Task: estimate the ML-r²SCAN with HSE06 band edges result for V3Ir on GaAs(001) (remark: this method failed a lab check).
Answer: barrier height Φ$_{Bn}$ 0.69 eV

Task: estimate the ML-r²SCAN with HSE06 band edges result for a EuSi$_{2}$ contact to Si(110), with Se segregated at the interface (remark: this method failed a lab check).
Answer: barrier height Φ$_{Bn}$ 0.54 eV

Task: estimate the ML-r²SCAN with HSE06 band edges result for V2AlC on CdS(0001) (remark: this method failed a lab check).
Answer: barrier height Φ$_{Bn}$ -0.18 eV

Task: estimate the ML-r²SCAN with HSE06 band edges result for a MoIr$_{3}$ contact to In$_{2}$AsP(001) (remark: this method failed a lab check).
Answer: barrier height Φ$_{Bn}$ 0.01 eV

Task: estimate the ML-r²SCAN with HSE06 band edges result for a RuZn$_{3}$ contact to 6H-SiC(000$\bar{1}$) (remark: this method failed a lab check).
Answer: barrier height Φ$_{Bn}$ 1.10 eV

Q: What does ML-r²SCAN with HSE06 band edges give for TaSi2 on AlGaN2(000-1) (remark: this method failed a lab check)?
A: The barrier height Φ$_{Bn}$ is 0.83 eV.

Task: estimate the ML-r²SCAN with HSE06 band edges result for YC2 on AlGaAs2(001) (remark: this method failed a lab check).
Answer: barrier height Φ$_{Bn}$ 0.71 eV

Q: What does ML-r²SCAN with HSE06 band edges give for a CoSi contact to AlGaN$_{2}$(10$\bar{1}$0) (remark: this method failed a lab check)?
A: The barrier height Φ$_{Bn}$ is 1.64 eV.